GaSb0.9375As0.0625/Hg0.125Zn0.875S0.125Se0.875 heterojunction grown on InP(001)
functional: ML-HSE06 + SOC
remark: this method failed a lab check
barrier height for holes going from GaAs0.0625Sb0.9375 to Hg0.125Zn0.875S0.125Se0.875: 1.46 eV

Sn0.125Ge0.875/Ge0.03125Si0.96875 heterojunction grown on Hg0.0625Cd0.9375Se(110)
functional: ML-HSE06 + SOC
remark: this method failed a lab check
barrier height for holes going from Ge0.875Sn0.125 to Si0.96875Ge0.03125: 0.44 eV

Ga0.0625In0.9375As/Ga0.4375In0.5625As heterojunction grown on InP(001)
functional: ML-HSE06 + SOC
remark: this method failed a lab check
barrier height for holes going from In0.9375Ga0.0625As to In0.5625Ga0.4375As: 0.12 eV

In0.125Ga0.875As0.3125P0.6875/Ga0.75Al0.25P heterojunction grown on AlAs0.875Sb0.125(001)
functional: ML-HSE06 + SOC
remark: this method failed a lab check
barrier height for holes going from In0.125Ga0.875As0.3125P0.6875 to Al0.25Ga0.75P: 0.19 eV

InSb/Al0.125Ga0.875As0.0625Sb0.9375 heterojunction grown on InP(001)
functional: ML-HSE06 + SOC
remark: this method failed a lab check
barrier height for holes going from InSb to Al0.125Ga0.875As0.0625Sb0.9375: 0.41 eV

In0.25Al0.75As0.5625P0.4375/Cd0.875Mg0.125S0.625Se0.375 heterojunction grown on In0.25Ga0.75As(001)
functional: ML-HSE06 + SOC
remark: this method failed a lab check
barrier height for holes going from In0.25Al0.75As0.5625P0.4375 to Cd0.875Mg0.125S0.625Se0.375: 0.75 eV

In0.875Al0.125As0.375P0.625/Al0.3125Ga0.6875As0.6875Sb0.3125 heterojunction grown on Si0.75Ge0.25(001)
functional: ML-HSE06 + SOC
remark: this method failed a lab check
barrier height for holes going from In0.875Al0.125As0.375P0.625 to Al0.3125Ga0.6875As0.6875Sb0.3125: -0.47 eV

Zn0.1875Cd0.8125Se/MgSe0.375Te0.625 on GaSb(001)
functional: ML-HSE06 + SOC
remark: this method failed a lab check
barrier height for holes going from Zn0.1875Cd0.8125Se to MgSe0.375Te0.625: -0.06 eV